# Values estimated by a neural network for known or invented materials (not simulated directly)

Mo2OY6 in #14 by ML-DFT-r2SCAN -> Fermi-level density of states 0.662 per eV per atom
RhSe3 in Cmcm by ML-r2SCAN+rVV10 -> Fermi-level density of states 0.404 per eV per atom
Ti3Ir5 in Cmmm by ML-DFT-r2SCAN -> Fermi-level density of states 0.474 per eV per atom
Sr2Ga3Al in P-6m2 by ML-DFT-r2SCAN -> Fermi-level density of states 0.437 per eV per atom